Task: estimate the ML-r2SCAN result for SrSb2O6 (R3).
Answer: electron effective mass 0.4 m₀

Task: estimate the ML-r2SCAN result for monoclinic ScPd3Sb2 (C2/m).
Answer: Drude plasma energy ħΩ_p 2.6 eV